# Surrogate-model predictions for known or invented materials

We ran ML-r2SCAN+rVV10 with HSE06 band edges on Fm-3m AcH2(110) on I4/mmm Ba3In2O6(001) (remark: this method failed a lab check) and found that its ΦBn is -0.43 eV.